Machine-learning estimates for materials that may not exist:

ML-DFT (r2SCAN) run on Ba2LuB2O6Cl (space group P2_1/m) finished: hole effective mass = 3.3 m_0
ML-DFT (r2SCAN) run on GeIrSe (space group P2_1) finished: hole effective mass = 0.66 m_0
ML-r2SCAN+rVV10 run on SnSr3BaSb4 (space group R-3) finished: hole effective mass = 0.62 m_0
ML-r2SCAN+rVV10 run on Bi2MgSe4 (space group C2/c) finished: hole effective mass = 0.81 m_0
ML-r2SCAN+rVV10 run on MgCa2Cl6 (space group P2_1/c) finished: hole effective mass = 4.7 m_0
ML-r2SCAN+rVV10 run on As6H10Se2 (space group P2_1/c) finished: hole effective mass = 1.34 m_0
ML-HSE06 with spin-orbit coupling where it matters, averaged at 300 K, over all directions run on BaMg2Sb2 (space group P-3m1) finished: avg. m_h* at the HSE06 level = 0.42 m_0
ML-DFT (r2SCAN) run on Sr2YTaO6 (space group C2/m) finished: hole effective mass = 3.21 m_0
ML-DFT (r2SCAN) run on Ag3CuI6O18 (space group P-1) finished: hole effective mass = 13.7 m_0
ML-r2SCAN+rVV10 run on RbN2H6Br (space group C2/c) finished: hole effective mass = 5.5 m_0
ML-DFT (r2SCAN) run on Zr8Li3NaN12 (space group Cmcm) finished: hole effective mass = 1.18 m_0
ML-r2SCAN+rVV10 run on C7H14F2N6OS2 (space group P-1) finished: hole effective mass = 9.1 m_0
ML-DFT (r2SCAN) run on V3In2CdAgO12 (space group C2/c) finished: hole effective mass = 11.6 m_0
ML-r2SCAN+rVV10 run on C44H26 (space group P-1) finished: hole effective mass = 3.05 m_0
ML-r2SCAN+U run on V2CoBaCs2O8 (space group P-3m1) finished: hole effective mass = 7.4 m_0
ML-DFT (r2SCAN) run on SnNaRbO3 (space group Pna2_1) finished: hole effective mass = 7.4 m_0
ML-r2SCAN+U run on TaCrO4 (space group Cmcm) finished: hole effective mass = 3.7 m_0
ML-r2SCAN+rVV10 run on SnBa2Te2Se2 (space group P2_1/m) finished: hole effective mass = 0.52 m_0
ML-r2SCAN+rVV10 run on Y2SrTe4 (space group I-42d) finished: hole effective mass = 0.57 m_0
ML-r2SCAN+rVV10 run on AlNbMoO7 (space group Pnma) finished: hole effective mass = 3.9 m_0
ML-r2SCAN+rVV10 run on ScNa2KCl6 (space group R3) finished: hole effective mass = 14.6 m_0
ML-DFT (r2SCAN) run on BiLa2NiO6 (space group R3) finished: hole effective mass = 3.9 m_0
ML-DFT (r2SCAN) run on CuTl2F8 (space group C2/m) finished: hole effective mass = 5.4 m_0
ML-DFT (r2SCAN) run on Cu3CoFr8F24 (space group Cmcm) finished: hole effective mass = 18.8 m_0
ML-r2SCAN+rVV10 run on TiCu2Cs2S4 (space group P4_2/mcm) finished: hole effective mass = 1.49 m_0
ML-DFT (r2SCAN) run on Ba2TlSbO6 (space group P2_1/c) finished: hole effective mass = 1.50 m_0
ML-DFT (r2SCAN) run on Hf4Pd3CaO12 (space group P1) finished: hole effective mass = 6.1 m_0
ML-r2SCAN+rVV10 run on C12H8N2O9P2VZn2 (space group P-1) finished: hole effective mass = 22.1 m_0
ML-r2SCAN+rVV10 run on Fr2PoB2Cl10 (space group C2/c) finished: hole effective mass = 11.0 m_0
ML-r2SCAN+rVV10 run on C9H16O5Si2 (space group C2/c) finished: hole effective mass = 10.8 m_0
ML-DFT (r2SCAN) run on ZrTi2O6 (space group P-31m) finished: hole effective mass = 1.61 m_0
ML-r2SCAN+rVV10 run on Rb2AgCl3 (space group Pnma) finished: hole effective mass = 6.5 m_0